Estimates from a network trained on simulations for materials that may not exist

With ML-r2SCAN+rVV10, we obtain for the BiRe4Se8Br2(001) surface (space group P-1) a valence band maximum below the vacuum level of 5.7 eV.